Output of a DFT surrogate (not first-principles results):

non-crystalline Sr0.69Ba0.31O0.73N0.18 was studied in ML-r2SCAN with HSE06's shift (remark: a learned potential made the glass; this method failed a lab check), where its estimated Tauc gap equals 2.45 eV.